Task: estimate the ML-rev-vdW-DF2 result for Dy2C3N6 in C2/m.
Answer: ΔEf -0.9 eV/atom